Machine-learning estimates, not calculations

Within estimated r2SCAN+rVV10, body-centered tetragonal In(001) grown on tetragonal AgYTe2(001) (remark: this method failed a lab check: work of separation) is found to have a work per unit area to separate the interface into two free surfaces of 0.51 J/m^2.

Within estimated r2SCAN+rVV10, η′-Cu6Sn5(100) grown on cubic TiCoSb(110) (remark: this method failed a lab check: work of separation) is found to have a work per unit area to separate the interface into two free surfaces of 2.22 J/m^2.

Within estimated r2SCAN+rVV10, Fm-3m Ag(100) on I-42d CdGeAs2(100) (remark: this method failed a lab check: work of separation) is found to have a work per unit area to separate the interface into two free surfaces of 1.21 J/m^2.

Within estimated r2SCAN+rVV10, I4/mcm Ta5Si3(101) on P3221 SiO2(10-10) (remark: this method failed a lab check: work of separation) is found to have a work per unit area to separate the interface into two free surfaces of 3.26 J/m^2.

Within estimated r2SCAN+rVV10, bcc Na(110) grown on tetragonal V3B2(201) is found to have a work per unit area to separate the interface into two free surfaces of 1.4 J/m^2.

orthorhombic Fe3Al2Si4(010) grown on rhombohedral CdCN2(01-12) was studied in estimated r2SCAN+rVV10 (remark: this method failed a lab check: work of separation), where its work per unit area to separate the interface into two free surfaces equals 1.41 J/m^2.

Within estimated r2SCAN+rVV10, antiperovskite Ti3InN(100) grown on tetragonal AgGaS2(101) (remark: this method failed a lab check: work of separation) is found to have a work per unit area to separate the interface into two free surfaces of 2.39 J/m^2.

Within estimated r2SCAN+rVV10, L12 HfIr3(100) grown on rock-salt MgO(100) (remark: this method failed a lab check: work of separation) is found to have a work per unit area to separate the interface into two free surfaces of 1.14 J/m^2.

Within estimated r2SCAN+rVV10, hexagonal WN(0001) grown on cubic ScPt3(100) is found to have a work per unit area to separate the interface into two free surfaces of 5.38 J/m^2.

hexagonal Ru7B3(0001) grown on wurtz-stannite Cu2HgSiS4(010) was studied in estimated r2SCAN+rVV10 (remark: this method failed a lab check: work of separation), where its work per unit area to separate the interface into two free surfaces equals 2.19 J/m^2.

Im-3m Mo(111) on P63/mmc Co(0001) was studied in estimated r2SCAN+rVV10, where its work per unit area to separate the interface into two free surfaces equals 4.14 J/m^2.

P21212 Pd7Se4(010) on I4/mmm Ba2HfS4(110) was studied in estimated r2SCAN+rVV10 (remark: this method failed a lab check: work of separation), where its work per unit area to separate the interface into two free surfaces equals 1.25 J/m^2.

Co(0001) on top of CaMoO4(112) was studied in estimated r2SCAN+rVV10 (remark: this method failed a lab check: a work of adhesion's change between two substrates), where its reversible work per unit area to separate the interface into two free surfaces equals 0.87 J/m^2.

tetragonal NbPd3(101) grown on tetragonal CuInSe2(103) was studied in estimated r2SCAN+rVV10 (remark: this method failed a lab check: work of separation), where its work per unit area to separate the interface into two free surfaces equals 2.68 J/m^2.

Within estimated r2SCAN+rVV10, hexagonal Tm(0001) grown on tetragonal Na2HgO2(001) (remark: this method failed a lab check: work of separation) is found to have a work per unit area to separate the interface into two free surfaces of 2.66 J/m^2.

trigonal SrZn2P2(10-11) grown on orthorhombic In4Se3(100) was studied in estimated r2SCAN+rVV10, where its work per unit area to separate the interface into two free surfaces equals 0.77 J/m^2.

Within estimated r2SCAN+rVV10, L12 VRh3(111) grown on rhombohedral MoS2(0001) (remark: this method failed a lab check: work of separation) is found to have a work per unit area to separate the interface into two free surfaces of 1.77 J/m^2.

tetragonal TiAlN2(001) [rock salt (100)] grown on hexagonal YB2(10-10) was studied in estimated r2SCAN+rVV10, where its work per unit area to separate the interface into two free surfaces equals 3.43 J/m^2.

cubic Rb2Se(110) grown on tetragonal AlInAs2(100) [zincblende (110)] was studied in estimated r2SCAN+rVV10, where its work per unit area to separate the interface into two free surfaces equals 0.8 J/m^2.

rhombohedral PdCoO2(0001) grown on D03 LaMg3(100) was studied in estimated r2SCAN+rVV10, where its work per unit area to separate the interface into two free surfaces equals 4.9 J/m^2.

Within estimated r2SCAN+rVV10, cubic LaB6(111) grown on cubic CaSe(100) (remark: this method failed a lab check: work of separation) is found to have a work per unit area to separate the interface into two free surfaces of 0.53 J/m^2.

trigonal TiS2(0001) grown on cubic AgBr(100) was studied in estimated r2SCAN+rVV10, where its work per unit area to separate the interface into two free surfaces equals 0.46 J/m^2.

Within estimated r2SCAN+rVV10, I4/mmm Bi2O2Se(101) on Cmc21 K2Se3(110) is found to have a work per unit area to separate the interface into two free surfaces of 0.44 J/m^2.

Within estimated r2SCAN+rVV10, Ccce AuSn4(010) on Fm-3m InTe(110) is found to have a work per unit area to separate the interface into two free surfaces of 0.73 J/m^2.

Within estimated r2SCAN+rVV10, Ba(110) on top of NaTaO3(001) (remark: this method failed a lab check: a work of adhesion's change between two substrates) is found to have a reversible work per unit area to separate the interface into two free surfaces of 1.22 J/m^2.

CaFe2O4-type SrIn2O4(100) grown on monoclinic B4C(010) was studied in estimated r2SCAN+rVV10, where its work per unit area to separate the interface into two free surfaces equals 3.51 J/m^2.

Within estimated r2SCAN+rVV10, ε-GaSe(0001) grown on rhombohedral Sb2Te3(0001) is found to have a work per unit area to separate the interface into two free surfaces of 0.22 J/m^2.

Within estimated r2SCAN+rVV10, Rh(001) on top of PtCoO2(11−20) (remark: this method has passed no lab check, and failed one on pairs that react) is found to have a reversible work per unit area to separate the interface into two free surfaces of 2.99 J/m^2.

Pm-3m LuPd(110) on I4/mcm V5Si3(101) was studied in estimated r2SCAN+rVV10, where its work per unit area to separate the interface into two free surfaces equals 3.3 J/m^2.

Within estimated r2SCAN+rVV10, hexagonal Hf5Si3(0001) grown on orthorhombic HfSi(001) is found to have a work per unit area to separate the interface into two free surfaces of 3.68 J/m^2.

Within estimated r2SCAN+rVV10, tetragonal HfH2(101) grown on tetragonal Ba2SnO4(001) (remark: this method failed a lab check: work of separation) is found to have a work per unit area to separate the interface into two free surfaces of 0.81 J/m^2.

NaCl-type NdS(100) grown on NaCl-type ErAs(100) was studied in estimated r2SCAN+rVV10, where its work per unit area to separate the interface into two free surfaces equals 1.75 J/m^2.